Machine-learning estimates (not simulated directly):

formula; space group; method; formation energy [eV per atom]
orthorhombic RuSc6Te2; #42; ML-r2SCAN; -0.76
triclinic C10H20I8Se4; #2; ML-r²SCAN+rVV10; -0.09
rhombohedral In3Pt2Se2; #166; ML-r²SCAN+rVV10; -0.54
monoclinic CsNaS2Zn; #15; ML-HSE06; -1.16
rhombohedral AgAu2Ga5Zn2; #160; ML-r2SCAN; -0.05
monoclinic Er4Ge6Ir7Pd7Sn; #8; ML-r2SCAN; -0.73
orthorhombic GaS4Sc; #65; ML-HSE06; -1.07
monoclinic Mn5Si; #12; ML-r2SCAN; -0.13